Machine-learning estimates, not calculations

According to ML-DFT (r2SCAN), interstitial Fe diffusion in 4H-silicon carbide (q = +3) has a migration barrier of 2.92 eV.
According to ML-DFT (r2SCAN), interstitial Ni diffusion in ordered zinc-blende GeSi (q = 0) has a migration barrier of 0.5 eV.
At the ML-predicted DFT (r2SCAN) level, Fe migration by the interstitial mechanism in TiO2 (P42/mnm) (rutile, charge +1) shows a migration barrier of 0.67 eV.
According to surrogate DFT (r2SCAN), vanadium migration by the interstitial mechanism in AlN (P63mc) (wurtzite, charge 0) has a migration barrier of 1.91 eV.